Predictions of a model fitted to DFT for materials that may not exist (not simulated directly):

| compound | space group | theory | permittivity at 633 nm (ε2) |
|---|---|---|---|
| Ba2AsCu2 | P4/mbm | ML-r2SCAN meta-GGA | 11.6 |
| Ca8Fe2In | Imm2 | ML-r2SCAN meta-GGA | 13.3 |